# Properties predicted by machine learning (not first-principles results)

Q: What does ML-r²SCAN give for Zn2ScTi2TaO10 (space group Pbcm)?
A: The direction-averaged phonon thermal conductivity of the isotopically pure crystal at 300 K from the Boltzmann transport equation with r2SCAN is 3.6 W/mK.

Q: What does ML-r²SCAN give for HgZrS3 (space group Pnma) (at 300 K)?
A: The lattice thermal conductivity κl in the absence of isotopic disorder is 1.47 W/mK.

Q: What does ML-r²SCAN give for Sr2NiRhO6 (strontium nickel rhodium oxide) (space group I4/m) (at 300 K)?
A: The lattice thermal conductivity κl in the absence of isotopic disorder is 2.32 W/mK.

Q: What does ML-r²SCAN give for Na6GaAs3 (sodium gallium arsenide) (space group P-1) (temperature: 300)?
A: The direction-averaged phonon thermal conductivity of the isotopically pure crystal at 300 K from the Boltzmann transport equation with r2SCAN is 0.76 W/mK.

Task: estimate the ML-r²SCAN result for Lu3ErO6 (lutetium erbium oxide) (space group R3) (temperature: 300).
Answer: direction-averaged phonon thermal conductivity of the isotopically pure crystal at 300 K from the Boltzmann transport equation with r2SCAN 12.5 W/mK

Task: estimate the ML-r²SCAN+U result for NiPdF6 (nickel palladium fluoride) (space group R-3) (at 300 K).
Answer: lattice thermal conductivity κl in the absence of isotopic disorder 12.8 W/mK

Task: estimate the ML-r²SCAN+rVV10 result for Mg2BeZn2Se5 (magnesium beryllium zinc selenide) (space group Imm2) (at 300 K).
Answer: lattice thermal conductivity κl in the absence of isotopic disorder 12.6 W/mK

Q: What does ML-r²SCAN give for Co3RhSn3Ge3Te6 (space group R3) (at 300 K)?
A: The lattice thermal conductivity κl in the absence of isotopic disorder is 5.3 W/mK.

Q: What does ML-r²SCAN give for Cs4As6Sb11 (space group F23) (temperature: 300)?
A: The direction-averaged phonon thermal conductivity of the isotopically pure crystal at 300 K from the Boltzmann transport equation with r2SCAN is 0.240 W/mK.

Q: What does ML-r²SCAN+U give for BaFe2Nb4O14 (barium iron niobium oxide) (space group P-1) (at 300 K)?
A: The lattice thermal conductivity κl in the absence of isotopic disorder is 1.73 W/mK.

Q: What does ML-r²SCAN give for Ca4SiAs4 (space group C222) (at 300 K)?
A: The lattice thermal conductivity κl in the absence of isotopic disorder is 2.21 W/mK.

Q: What does ML-r²SCAN give for BaZn2V2O8 (barium zinc vanadium oxide) (space group P-3) (at 300 K)?
A: The lattice thermal conductivity κl in the absence of isotopic disorder is 1.49 W/mK.

Q: What does ML-r²SCAN give for Mg2SbN3 (space group Cmc2_1)?
A: The direction-averaged phonon thermal conductivity of the isotopically pure crystal at 300 K from the Boltzmann transport equation with r2SCAN is 43 W/mK.

Q: What does ML-r²SCAN+U give for TaW3O12(NO2) (space group R-3m) (at 300 K)?
A: The lattice thermal conductivity κl in the absence of isotopic disorder is 5.7 W/mK.

Task: estimate the ML-r²SCAN result for Ba3Ti2Nb3RuO18 (space group I4/mmm) (at 300 K).
Answer: lattice thermal conductivity κl in the absence of isotopic disorder 3.19 W/mK

Q: What does ML-r²SCAN give for TlGeTe2 (space group P-1)?
A: The direction-averaged phonon thermal conductivity of the isotopically pure crystal at 300 K from the Boltzmann transport equation with r2SCAN is 0.34 W/mK.

Task: estimate the ML-r²SCAN result for Sr2GeTeO8 (space group P312) (at 300 K).
Answer: lattice thermal conductivity κl in the absence of isotopic disorder 4.4 W/mK

Task: estimate the ML-r²SCAN+U result for CrVO4-type iron phosphate (at 300 K).
Answer: lattice thermal conductivity κl in the absence of isotopic disorder 9.7 W/mK

Task: estimate the ML-r²SCAN+rVV10 result for LaSbSe3S (space group Cm) (temperature: 300).
Answer: direction-averaged phonon thermal conductivity of the isotopically pure crystal at 300 K from the Boltzmann transport equation with r2SCAN 0.93 W/mK

Q: What does ML-r²SCAN+rVV10 give for Be2SeS (space group R3m)?
A: The direction-averaged phonon thermal conductivity of the isotopically pure crystal at 300 K from the Boltzmann transport equation with r2SCAN is 99 W/mK.

Task: estimate the ML-r²SCAN result for Ag3As11 (space group Cm) (at 300 K).
Answer: lattice thermal conductivity κl in the absence of isotopic disorder 1.04 W/mK

Task: estimate the ML-r²SCAN result for Na4LuSbO6 (space group C2) (at 300 K).
Answer: lattice thermal conductivity κl in the absence of isotopic disorder 4.3 W/mK

Q: What does ML-r²SCAN give for Hf2CdCu2SiTe2S6 (space group P1)?
A: The direction-averaged phonon thermal conductivity of the isotopically pure crystal at 300 K from the Boltzmann transport equation with r2SCAN is 1.97 W/mK.

Task: estimate the ML-r²SCAN result for CaPbTeO6 (space group P312).
Answer: direction-averaged phonon thermal conductivity of the isotopically pure crystal at 300 K from the Boltzmann transport equation with r2SCAN 6.6 W/mK

Q: What does ML-r²SCAN+rVV10 give for Ba4SiAs4 (space group P-43n)?
A: The direction-averaged phonon thermal conductivity of the isotopically pure crystal at 300 K from the Boltzmann transport equation with r2SCAN is 1.51 W/mK.

Task: estimate the ML-r²SCAN result for Cd4Se3S (space group P-43m).
Answer: direction-averaged phonon thermal conductivity of the isotopically pure crystal at 300 K from the Boltzmann transport equation with r2SCAN 6.8 W/mK

Task: estimate the ML-r²SCAN result for tantalum pentoxide (space group I4_1/amd) (at 300 K).
Answer: lattice thermal conductivity κl in the absence of isotopic disorder 9.7 W/mK

Task: estimate the ML-r²SCAN+U result for Ag3NiNbO5 (space group P2/c) (at 300 K).
Answer: lattice thermal conductivity κl in the absence of isotopic disorder 3.8 W/mK

Task: estimate the ML-r²SCAN result for La7YO12 (lanthanum yttrium oxide) (space group I2_12_12_1) (at 300 K).
Answer: lattice thermal conductivity κl in the absence of isotopic disorder 5.6 W/mK

Q: What does ML-r²SCAN+rVV10 give for Zr2TeSe3 (space group Pm) (at 300 K)?
A: The lattice thermal conductivity κl in the absence of isotopic disorder is 5.9 W/mK.

Task: estimate the ML-r²SCAN result for KRbYF5 (potassium rubidium yttrium fluoride) (space group P2_1/c) (at 300 K).
Answer: lattice thermal conductivity κl in the absence of isotopic disorder 1.44 W/mK

Q: What does ML-r²SCAN+rVV10 give for BeZn3S4 (beryllium zinc sulfide) (space group Pmn2_1)?
A: The direction-averaged phonon thermal conductivity of the isotopically pure crystal at 300 K from the Boltzmann transport equation with r2SCAN is 19.3 W/mK.